Approximate values from a learned model for real and hypothetical materials (not first-principles results):

| formula | functional | remark | interlayer separation energy [J m-2] |
|---|---|---|---|
| Nb<sub>3</sub>RhSe<sub>8</sub> in bilayer form | ML-r2SCAN+rVV10 | this method failed a lab check | 0.356 |